Approximate values: calculated results with some random noise added.

Approximate r2SCAN predicts the ΔE_seg (GaAs bulk → interface) for a substitutional Cd impurity (Al or Ga site) at the Al0.5Ga0.5As/GaAs(001) interface (1.56×10¹⁴ per cm²) to be 0.01 eV.
For the hole barrier height for a film of Rh on CdZnTe2 (110) (remark: this method failed a lab check: a barrier's change between two contacts on one III–V crystal; this method failed a lab check: a barrier's change between two nitrides or other such compounds on Si or Ge), the approximate r2SCAN with HSE06 band edges value is about 0.8 eV.
With exchange and correlation described by approximate r2SCAN+rVV10 with HSE06 band edges, the conduction band lineup (In2Se3-tet measured from HfSe3) for monolayer In2Se3-tet stacked on monolayer HfSe3 is about 1.0 eV.
For the Mg-Li pair (Mg_Zn–Li_i) in wurtzite ZnO (#186), the approximate HSE06 pair binding energy (neutral pair from neutral constituents, isolated defects minus complex) is about 0.49 eV.
Approximate r2SCAN with HSE06 band edges | a film of HfGa3 on GaN (0001) (remark: this method failed its lab check) | electron barrier height | -0.1 eV
For Cu migration by the vacancy mechanism in Ni (Fm-3m, fcc, on Ni's site, paired with a vacancy of Ni), approximate r2SCAN gives the highest TS energy among impurity hops as 0.87 eV.
The approximate HSE06 ΔE_seg (Si0.5Ge0.5 bulk → interface) for interfacial Li_i in Si0.5Ge0.5/Si(110) (1.19×10¹⁴ per cm²) (remark: the alloy is an ordered stand-in) is 0.02 eV.
The valence band lineup (In0.25Al0.75As0.875Sb0.125 measured from InAs) that approximate HSE06 + SOC assigns to the In0.25Al0.75As0.875Sb0.125/InAs interface, coherently strained to (001)-oriented InP is -0.22 eV.
Within the approximate r2SCAN approximation, the pair binding energy (Ca_Zr²⁻ + Ta_Zr⁰ → (Ca_Zr–Ta_Zr)²⁻, isolated defects minus complex) for the Ca-Ta pair (CaZr–TaZr) in monoclinic ZrO2 takes the value about 0.47 eV.
The approximate PBE0 (+/-) level relative to the valence band maximum for the As-vacancy pair (AsGe–VO) in tetragonal GeO2 is about 4.4 eV.
